Machine-learning estimates, not calculations

Crystal & Symmetry & Case & Theory & Result \\
\hline
Al2O3 & - & +1 state of interstitial Fe, corundum & ML-r2SCAN & migration energy 2.7 eV \\
SiC & P63mc & Hf_C–V_C pair [+2], 4H & surrogate r2SCAN & kinetic barrier to long-range diffusion 6.17 eV \\
ZrO2 & P21/c & interstitially diffusing B with charge +1, monoclinic & ML-estimated r2SCAN & migration barrier 1.24 eV \\
Si & Fd-3m & Pt migration by the vacancy mechanism, diamond-cubic, on Si's site, paired with a vacancy of Si, charge -2 & estimated r2SCAN & migration enthalpy 1.6 eV \\
polar orthorhombic HfO2 & - & N interstitial, q = +5 & ML-predicted HSE06 & migration energy 1.11 eV \\
CdTe & F-43m & migration of interstitial Si, zinc-blende, charge 0 & ML-r2SCAN & diffusion barrier 0.54 eV \\
BeO & - & Cr interstitial with charge +1, wurtzite & surrogate r2SCAN & hopping barrier for long-range diffusion 1.47 eV \\
La2O3 & - & Ta interstitial with charge +4, hexagonal & surrogate r2SCAN & migration barrier 1.78 eV \\